According to ML-HSE06, Gd$_{8}$Se$_{5}$S$_{15}$ (I422, tetragonal) has a predicted band gap of 1.53 eV. At the ML-HSE06 level, FeSr$_{2}$Si$_{2}$ (P1, triclinic) shows a predicted band gap of 0.00 eV. At the ML-GW (G0W0 from r2SCAN) level, Ta2Al4RuO13 (Pmna) shows a predicted band gap of 2.12 eV. According to ML-HSE06, Ta$_{3}$AlN$_{4}$ (Cmc2$_{1}$, orthorhombic) has a predicted band gap of 0.00 eV. At the ML-HSE06 level, GaIn$_{2}$AsSeO (C2/m, monoclinic) shows a predicted band gap of 0.85 eV. At the ML-HSE06 level, HfCsSe$_{2}$F (P2$_{1}$/m, monoclinic) shows a predicted band gap of 2.27 eV. At the ML-HSE06 level, Sn$_{2}$MnCa$_{3}$O$_{9}$ (P-3m1, trigonal) shows a predicted band gap of 3.03 eV. At the ML-HSE06 level, Pu$_{2}$YRb$_{3}$Te$_{6}$ (P-1, triclinic) shows a predicted band gap of 1.84 eV. At the ML-HSE06 level, BiNiCe (F-43m, cubic) shows a predicted band gap of 0.60 eV. At the ML-HSE06 level, TlCs$_{5}$Br$_{6}$ (C2/m, monoclinic) shows a predicted band gap of 5.13 eV. According to ML-HSE06, MgTi3N4 (Cmmm) has a predicted band gap of 0.00 eV. At the ML-HSE06 level, TiIn$_{6}$CdCs$_{8}$S$_{16}$ (P2/m, monoclinic) shows a predicted band gap of 2.56 eV.